an a-Si₀.₇Hf₀.₃O₂ gate dielectric on InGaAs₂ was studied in ML-r2SCAN with hybrid band edges (remark: a learned potential made the glass; this method failed a lab check), where its conduction-edge offset (Si₀.₇Hf₀.₃O₂ relative to InGaAs₂) equals 4.18 eV.

Within ML-r2SCAN with hybrid band edges, an a-Er₀.₆Ga₀.₄O₁.₅ gate dielectric on Ge (remark: a learned potential made the glass; this method failed a lab check; 4f levels left out) is found to have a conduction-edge offset (Er₀.₆Ga₀.₄O₁.₅ relative to Ge) of 1.93 eV.

amorphous Mg0.7Zn0.3O1 on 4H-SiC was studied in ML-r2SCAN with hybrid band edges (remark: a learned potential made the glass; this method failed a lab check), where its conduction-edge offset (Mg₀.₇Zn₀.₃O₁ relative to 4H-SiC) equals -0.94 eV.

Within ML-r2SCAN with hybrid band edges, an a-Ga₀.₉P₀.₁O₁.₆ gate dielectric on Ge (remark: a learned potential made the glass; this method failed a lab check) is found to have a conduction-edge offset (Ga₀.₉P₀.₁O₁.₆ relative to Ge) of 0.73 eV.

an a-Y₀.₈Zr₀.₂O₁.₆ gate dielectric on GaAs was studied in ML-r2SCAN with hybrid band edges (remark: a learned potential made the glass; this method failed a lab check), where its conduction-edge offset (Y₀.₈Zr₀.₂O₁.₆ relative to GaAs) equals 1.82 eV.

an a-GeO₂ gate dielectric on Si₃Ge was studied in ML-r2SCAN with hybrid band edges (remark: a learned potential made the glass; this method failed a lab check), where its conduction-edge offset (GeO₂ relative to Si₃Ge) equals 0.85 eV.

an a-GaYO₃ gate dielectric on InGaSb₂ was studied in ML-r2SCAN with hybrid band edges (remark: a learned potential made the glass; this method failed a lab check), where its conduction-edge offset (GaYO₃ relative to InGaSb₂) equals 1.99 eV.

Within ML-r2SCAN with hybrid band edges, an a-Ca₀.₆Ti₀.₄O₁.₄ gate dielectric on Si (remark: a learned potential made the glass; this method failed a lab check) is found to have a conduction-edge offset (Ca₀.₆Ti₀.₄O₁.₄ relative to Si) of 1.20 eV.